Estimated by a model fitted to DFT

Formula & Symmetry & Case & Functional & Migration barrier [eV] \\
\hline
ZnO (zinc oxide) & P63mc, no. 186 & interstitial Mn diffusion, wurtzite, q=0 & ML-predicted DFT-r2SCAN & 0.51 \\
Al2O3 & C2/m & Cr migration by the interstitial mechanism, θ-phase, charge +1 & ML-estimated DFT-r2SCAN & 0.42 \\
CdTe & F-43m & C migration by the interstitial mechanism, zinc-blende, charge -2 & ML-estimated DFT-r2SCAN & 0.92 \\
CoSi2 (cobalt disilicide) & Fm-3m, no. 225 & V_Si-mediated Nb_Si diffusion, fluorite-type & ML-predicted DFT-r2SCAN & 2.15 \\